## monoclinic Gd1 Te3 Zr1 in C2/m
ML-r2SCAN+rVV10 results
reflectivity (550 nm): 36.0 %

## cubic Cu1 In2 S4 in Fd-3m
ML-r2SCAN meta-GGA results
reflectivity (550 nm): 15.1 %

## rhombohedral Ba1 Bi2 Sc1 in R3m
ML-r2SCAN+rVV10 results
reflectivity (550 nm): 36.5 %

## cubic ordered Pd3AuAs0.5P0.5 in F-43m
ML-r2SCAN meta-GGA results
reflectivity (550 nm): 51.8 %